Task: estimate the ML-GW (G₀W₀@r2SCAN) result for BeAlO$_2$(OH) (R3m).
Answer: estimated band gap 9.79 eV

Q: What does ML-r2SCAN+rVV10 give for amorphous Si44B33Na23 oxide (remark: a learned potential made the glass)?
A: The modulus of elasticity in tension is 42.7 GPa.